Estimates, from a fitted model

For each compound: ML-estimated E_g [electron volts]; ML-estimated formation enthalpy [eV per atom]; ML-estimated thermal conductivity λ [W/(m K)]; ML-estimated polycrystalline shear modulus [GPa]
Cu2CaO2: 3.31, -1.63, 2.02, 31.3
MnBaF9: 2.67, -2.47, 1.15, 12.6
NbCdNO2 (I4/mcm): 2.20, -1.68, 2.79, 70
GaAs0.93Al0.07: 1.45, -0.41, 13.4, 45.1
AlTb4SbS9: 2.22, -1.81, 0.79, 31.8
MoCuCo2O6: 1.95, -1.51, 2.63, 37.8
Y0.85La0.15O1.4Na0.2: 5.30, -3.56, 2.23, 65
NaV3(TeO6)2: 2.60, -1.95, 1.44, 27.8
CuInS1.61Se0.39: 1.35, -0.58, 3.25, 25.0
CaCe1.8La0.2S4: 2.18, -2.44, 1.25, 34.6
SbHg3BrSe4: 2.02, -0.33, 0.350, 12.0
CsNb0.9V0.1WO6: 3.28, -2.51, 1.37, 44.0
Fe0.094Ti0.006Bi2Se3: 0.48, -0.30, 0.80, 18.1
Sr8.007Ge2.043Bi7.79Tb0.159Se24: 0.73, -1.07, 0.457, 20.4
HgSi0.95Ge0.05Sb2: 0.30, 0.04, 1.84, 24.1
Fe0.4AgAu0.6Cl4: 1.52, -0.66, 0.69, 8.2
Cu0.94Ag0.06Cl2: 2.06, -0.72, 1.58, 8.1
MgCs2Si3S8: 4.11, -1.26, 0.88, 11.1
CaCuTeF: 2.71, -2.02, 1.72, 19.8
CaRbPS4: 3.76, -1.34, 1.30, 12.3
CuGaTeS: 1.81, -0.53, 3.33, 29.7
K1.88Tl0.12VCuS4: 1.78, -1.06, 1.22, 10.9
EuKCl3: 3.09, -2.57, 1.15, 11.2
AgCl0.94F0.06: 3.17, -0.66, 0.61, 7.4